# Estimates from a network trained on simulations for real and hypothetical materials (not calculations)

ML-r²SCAN+rVV10 with HSE06 band edges predicts that an Al dopant on a Sn site (Al_Sn) in SnS2 (space group R-3m) (remark: further charges may be stable) has a transition level above valence band (0/-1) of 0.7 eV. ML-r²SCAN with HSE06 band edges gives a Fe dopant on a Zr site (Fe_Zr) in ZrO2 (space group Pca21) (remark: further charges may be stable) a transition level above valence band (0/-1) of 1.3 eV. ML-r²SCAN with HSE06 band edges gives B on Ge's site in Cu2CdGeTe2S2 (space group C2) (remark: further charges may be stable) a transition level above valence band (0/-1) of 0.0 eV. ML-r²SCAN with HSE06 band edges predicts that a Sb dopant on a Se site (Sb_Se) in AlGaCu2Se4 (space group I-42m) (remark: further charges may be stable) has a transition level above valence band (0/-1) of 0.8 eV. ML-r²SCAN with HSE06 band edges predicts that a Mg dopant on a Ga site (Mg_Ga) in GaAs (space group F-43m) (remark: further charges may be stable) has a transition level above valence band (0/-1) of 0.0 eV. ML-r²SCAN+rVV10 with HSE06 band edges predicts that C on O's site in P2O5 (space group Pnma) (remark: further charges may be stable) has a transition level above valence band (0/-1) of 4.4 eV. ML-hybrid DFT (HSE06) gives the Hf vacancy (V_Hf) in Hf3PbO7 (space group P21/m) (remark: further charges may be stable) a transition level above valence band (0/-1) of 0.7 eV. ML-hybrid DFT (HSE06) predicts that Mg on Y's site in YSi3N5 (space group P212121) (remark: further charges may be stable) has a transition level above valence band (0/-1) of 1.0 eV. ML-DD-RSH-CAM gives a vanadium dopant on a Cu site in Cu5La3SrBaS9 (space group C2) (remark: further charges may be stable) a transition level above valence band (0/-1) of 2.6 eV. ML-r²SCAN with HSE06 band edges gives a Cr dopant on a Ga site (Cr_Ga) in Al2GaAs3 (space group Cc) (remark: further charges may be stable) a transition level above valence band (0/-1) of 1.1 eV. ML-hybrid DFT (HSE06) gives a Sr antisite on the Sn site (Sr_Sn) in SnSrLi2Se4 (space group I-42m) (remark: further charges may be stable) a transition level above valence band (0/-1) of 0.7 eV. ML-hybrid DFT (HSE06) gives the H vacancy (V_H) in H26C18N3ClO5 (space group Pc) (remark: further charges may be stable) a transition level above valence band (0/-1) of 2.5 eV.